EuMg5Bi2Sb2 in P-3m1, #164
functional: ML-r2SCAN+rVV10
stiffness matrix element C12: 27 GPa

NiCr2Se4 in C2/m
functional: ML-r2SCAN meta-GGA
stiffness matrix element C12: 41 GPa